{"formula": "Rb2BiCl5·H2O", "sg": "Pnma", "xc": "ML-r2SCAN+U", "mh* [m_0]": 4.9}
{"formula": "In3Sc2YSe6", "sg": "P63/mcm", "xc": "ML-r2SCAN+rVV10", "mh* [m_0]": 0.245}
{"formula": "Na2RhTe3O12", "sg": "R-3m", "xc": "ML-r²SCAN", "mh* [m_0]": 4.2}
{"formula": "POCl3", "sg": "Pnma", "xc": "ML-r2SCAN+rVV10", "mh* [m_0]": 6.1}
{"formula": "GaV5F24", "sg": "P21", "xc": "ML-r²SCAN", "mh* [m_0]": 29.9}
{"formula": "SrSc2O4 (strontium scandate)", "sg": "Cmcm", "xc": "ML-r²SCAN", "mh* [m_0]": 2.58}
{"formula": "CrGa6Ge2S14", "sg": "P1", "xc": "ML-r²SCAN", "mh* [m_0]": 12.3}
{"formula": "Sb3AsS6", "sg": "P21/m", "xc": "ML-r2SCAN+rVV10", "mh* [m_0]": 1.02}
{"formula": "VNaRb2I6", "sg": "C2/m", "xc": "ML-r2SCAN+U+rVV10", "mh* [m_0]": 2.16}
{"formula": "VIn3O6", "sg": "R-3", "xc": "ML-r²SCAN", "mh* [m_0]": 8.7}
{"formula": "TiNi6O8", "sg": "Fm-3m", "xc": "ML-r²SCAN", "mh* [m_0]": 2.12}
{"formula": "Mo2BiAgO8", "sg": "C2/c", "xc": "ML-r2SCAN+U", "mh* [m_0]": 3.15}
{"formula": "Cu2Ba2SeOF2", "sg": "P4mm", "xc": "ML-r²SCAN", "mh* [m_0]": 1.34}
{"formula": "NiCaH6", "sg": "R-3m", "xc": "ML-r²SCAN", "mh* [m_0]": 0.55}
{"formula": "Ag2LiP3S9", "sg": "C2/m", "xc": "ML-r2SCAN+rVV10", "mh* [m_0]": 1.94}
{"formula": "CuMgS2O8", "sg": "P21/c", "xc": "ML-r²SCAN", "mh* [m_0]": 6.8}
{"formula": "RaGeAs2O8", "sg": "C2/m", "xc": "ML-r²SCAN", "mh* [m_0]": 2.38}
{"formula": "BaNiS2O6", "sg": "C2/c", "xc": "ML-r2SCAN+U", "mh* [m_0]": 7.0}
{"formula": "ScAuRb2S4", "sg": "Pbcm", "xc": "ML-r2SCAN+rVV10", "mh* [m_0]": 1.23}
{"formula": "In4Gd2CsFrBr12", "sg": "Pna21", "xc": "ML-r2SCAN+rVV10", "mh* [m_0]": 2.02}
{"formula": "Ga2AgNaS4", "sg": "I-4", "xc": "ML-r²SCAN", "mh* [m_0]": 1.52}
{"formula": "RaH2SiP4O14", "sg": "P-1", "xc": "ML-r²SCAN", "mh* [m_0]": 7.4}
{"formula": "SnLiKS2", "sg": "C2/m", "xc": "ML-r2SCAN+rVV10", "mh* [m_0]": 1.67}
{"formula": "Li2BeCl4", "sg": "Pmn21", "xc": "ML-r²SCAN", "mh* [m_0]": 3.5}